Provenance: each value below was estimated by a machine-learned model emulating the named method, and none was calculated or measured. Some random noise has been added.

Within surrogate HSE06 hybrid DFT, the Eb for neutral pair from neutral constituents (> 0 is attractive) for La on the Si site paired with vanadium on the Si site in zinc-blende Si0.5Ge0.5 (#216, ordered alloy) comes to 2.0 eV.
Result for the Tl(0001)/NbB(111) (CrB type) boundary decorated with an amount of Mn equivalent to 3/4 ML (remark: this method has passed no lab check, and failed one on pairs that react), surrogate r2SCAN+rVV10 level, relaxed adhesion energy (work per area to split the interface, minimized over which surface keeps the impurity): about 2.14 J/m².
Note that the surrogate r2SCAN meta-GGA dopant segregation energy for HfGe on Ge(110) with Mg on the Ge sublattice at the interface (remark: an idealized interface) is -1.31 eV.
Our surrogate r2SCAN meta-GGA estimate of the bulk-to-interface segregation energy for As at a site normally held by Ge located at the Ge(110)/HfSi2 (C49) boundary (remark: an idealized interface) is -1.2 eV.
Result for the Al-on-W substitution next to an extra C atom on the monolayer in single-layer WS2, surrogate HSE06 hybrid DFT level, pairing energy (isolated neutral defects minus neutral pair, positive if bound): about 1.65 eV.
The surrogate HSE06 hybrid DFT value of the incremental binding energy (separate cluster and interstitial minus the combined complex, all neutral) for the Sc_i defect trapped by a vacancy decorated with two Zn on adjacent substitutional sites in diamond cubic Si (Fd-3m) is 3.08 eV.
